ML estimates for real and hypothetical materials

Within ML-r2SCAN, Cu<sub>3</sub>NaSb<sub>2</sub> (R-3m, rhombohedral) is found to have an estimated E<sub>g</sub> of 0.00 eV.
A (301) slab of Cr<sub>5</sub>Nb<sub>4</sub> (I4/mmm, tetragonal) was studied in ML-r2SCAN, where its work function equals 4.50 eV.
Within ML-r2SCAN, AlPdKF<sub>6</sub> (P312, trigonal) is found to have a CBM effective mass of 48 m0.
C<sub>9</sub>H<sub>14</sub>O<sub>3</sub> (P-1, triclinic) was studied in ML-r2SCAN+rVV10, where its estimated E<sub>g</sub> equals 4.55 eV.